Surrogate-model predictions

Q: What does surrogate HSE give for lanthanum on the hafnium site next to bromine on the oxygen site in hafnium dioxide (HfO2) [Pca21] (remark: shallow levels aren't counted)?
A: The charge-state transition level (0/-2) referenced to the VBM is 5.28 eV.

Q: What does estimated HSE give for a carbon interstitial next to tellurium on the silicon site in 4H-silicon carbide [P63mc]?
A: The binding energy of the complex (positive = bound) for Te_Si^{0} + C_i^{-1} ⇌ (Te_Si–C_i)^{-1} is 1.89 eV.